Estimates, from a fitted model

# ML-estimated thermal conductivity [W/m·K]
HgCl₀.₂I₁.₈ (I4₁/amd, no. 141) 0.386
Ba₃Nd₄O₉ (R3, no. 146) 1.38
NaCdSb 1.12
GaGe 15.9
Li₂YDyF₈ 3.95
Ba2GdTaO6 2.83
Rb3VSe4 0.73
Li3NbSe4 2.25
Ba₀.₀₆₇S₂Sr₀.₆₀₃ 1.28
Ag₈SiO₆ 1.07
PrYbV2O8 3.87
Ge₀.₆₁Sc₀.₃₉ 15.1
Zr₀.₉₇W₀.₁₅Ir₀.₉₈Sb₀.₉ 6.2
TeAg0.12Pd1.88Sb2 13.2
F-43m Cd0.7Mn0.3Te 1.92
Co₀.₄Ni₀.₆Ge₂ 31.2
TlBiN₂ (R-3m, no. 166) 4.42
EuBr₂ 1.02
NbNiS 5.2
Mg₀.₈Ba₀.₂F₂ 3.22
KBeBi 6.3
K₁₀LuP₃S₂₀W₂ 0.81
Zr0.8Ti0.2Te2 1.92
CrAs₂ 6.4